# Neural-network predictions for known or invented materials (not calculations)

With ML-r²SCAN+rVV10, we obtain for Fm-3m CsF(100) on P4/nmm BaHI(001) (remark: this method failed a lab check) an ideal work of separation of 0.14 J m⁻².
With ML-r²SCAN+rVV10, we obtain for Au(111)/CrB-type NbB(111) (remark: this method failed a lab check) an ideal work of separation of 2.95 J m⁻².
Calculations on monoclinic IrSc5 in No. 12 with ML-DFT (r2SCAN) yield a predicted bandgap energy of 0.00 eV.
Calculations on Y-Si-O glass (cation ratio Y:Si = 57:43) with ML-r²SCAN with HSE06's shift (remark: a learned potential made the glass; this method failed a lab check) yield a predicted Tauc bandgap Eg of 6.13 eV.
Calculations on TiSe2 in bilayer form with ML-r²SCAN+rVV10 (remark: this method failed a lab check) yield a W_sep of 0.329 J m⁻².
Calculations on cubic gadolinium hafnate (Gd2Hf2O7) in No. 227 with ML-r²SCAN+rVV10 yield a shear modulus μ of 105 GPa.
With ML-r²SCAN+rVV10 with HSE06 band edges, we obtain for Cd(0001)/delafossite-type CuAlO2(01−12) an n-type Schottky barrier of 1.32 eV.
With ML-r²SCAN+rVV10, we obtain for rhombohedral PbP2S6 in No. 146 an electron effective mass m* of 0.61 m₀.
With ML-DFT (r2SCAN), we obtain for tetragonal TiHfSi2O8 in No. 119 (temperature: 300) a Tr(κL)/3 of the isotopically pure material at 300 K (BTE, r2SCAN functional) of 10.9 W/(m·K).
Calculations on amorphous Ta41Co33Hf26 oxide with ML-r²SCAN+rVV10 (remark: a learned potential made the glass) yield a Young's modulus (Y) of 107 GPa.
Calculations on Cu(001)/β-YF3-type YF3(010) with ML-r²SCAN+rVV10 with HSE06 band edges yield an n-type Schottky barrier of 3.67 eV.
With ML-DFT (r2SCAN), we obtain for orthorhombic Rh3Y4Ge in No. 25 a bulk modulus of 92 GPa.
Calculations on GaAs0.6875Sb0.3125/Zn0.4375Cd0.1875Mg0.375S on GaAs(001) with ML-HSE06 + SOC (remark: this method failed a lab check) yield a VBO (GaAs0.6875Sb0.3125 − Zn0.4375Cd0.1875Mg0.375S) of 2.28 eV.
With ML-r²SCAN on a learned potential's paths, we obtain for Na vacancy (V_{Na}) diffusion in monoclinic Y2Na2B2TeO10 in No. 14 (ion charge: 1, path: the easiest) a migration energy ΔEm of 0.73 eV.
With ML-DFT (r2SCAN), we obtain for tetragonal AlCu4Mo2O3 in No. 115 a predicted bandgap energy of 0.00 eV.
Calculations on monoclinic TiLa7BSb5Te3 in No. 12 with ML-r²SCAN+rVV10 yield a ħω_p of 1.37 eV.
Calculations on Ga in Cu at 600 K with ML-DFT (r2SCAN) yield a free energy change per solute atom on segregation from the bulk to grain boundaries of -0.23 eV.
Calculations on triclinic Eu2Ta3O11BrH in No. 1 with ML-r²SCAN+D4 yield an enthalpy of formation of -2.84 eV per atom.
With ML-r²SCAN+rVV10, we obtain for TiN(001) on MoO2(100) (tugarinovite structure) (remark: this method failed a lab check) an ideal work of separation of 1.55 J m⁻².
With ML-hybrid DFT (HSE06), we obtain for a Nb dopant on a Cu site (Nb_{Cu}) in monoclinic GaCuTeS in No. 9 (remark: further charges may be stable) a charge-state transition level (+/0) referenced to the VBM of 0.95 eV.
With ML-DFT (r2SCAN), we obtain for hexagonal Cu2RuCa3 in No. 193 a ħω_p of 3.03 eV.
Calculations on In0.125Al0.875N/Al0.25Ga0.75N on Al0.1875Ga0.8125N(0001) with ML-HSE06 + SOC (remark: this method failed a lab check) yield a VBO (In0.125Al0.875N − Al0.25Ga0.75N) of -0.28 eV.
With ML-DFT (r2SCAN), we obtain for monoclinic Au4Ag3Mg3Hf4 in No. 6 a ħω_p of 3.03 eV.
With ML-DFT (r2SCAN), we obtain for rhombohedral SmLiSe2 in No. 166 (remark: without LO-TO splitting) a maximum zone-center phonon frequency (no LO-TO splitting) of 239 1/cm.